Machine-learned estimates follow: all values approximate what the named method would give, and none is a calculation or measurement. Some random noise has been added.

The ML-predicted HSE06 value of the incremental binding energy (separate cluster and interstitial minus the combined complex, all neutral) for an interstitial Ag atom bound to the Mg2V cluster in silicon is 3.0 eV.
For the defect in Si made by adding the vanadium interstitial to a monovacancy with four Be substituted in its first shell, the incremental binding energy (separate cluster and interstitial minus the combined complex, all neutral) at the ML-predicted HSE06 level of theory is 2.0 eV.
The table lists the ML-predicted HSE06 incremental binding energy (separate cluster and interstitial minus the combined complex, all neutral) for the complex formed when the N_i defect joins the vacancy-centred Bi4V cluster in Si as 0.30 eV.
We consider one Pd atom in place of a host Ge atom with a substitutional Ag atom as its nearest neighbour in Ge (Fd-3m), for which the ML-predicted HSE06 binding energy (neutral pair relative to its separate neutral parts, positive if bound) is 0.35 eV.
If you need the defect-defect binding energy for Cd at a site normally held by Si immediately neighbouring the vanadium interstitial in SiGe (F-43m) (remark: all defects neutral), ML-predicted HSE06 gives about 1.67 eV.
The predicted incremental interstitial binding energy for an interstitial Nb atom held at a vacancy whose nearest neighbours include four Sn in Si (Fd-3m) (remark: all defects neutral), using ML-predicted HSE06, is about 1.9 eV.
System: the complex formed when interstitial Zr joins a vacancy decorated with four C on adjacent substitutional sites in germanium; functional: ML-predicted HSE06; incremental binding energy (separate cluster and interstitial minus the combined complex, all neutral): 6.7 eV.
Turning to interstitial S bound to the vacancy-centred SiV cluster in Ge (Fd-3m), the ML-predicted HSE06 incremental binding energy (separate cluster and interstitial minus the combined complex, all neutral) amounts to 3.03 eV.
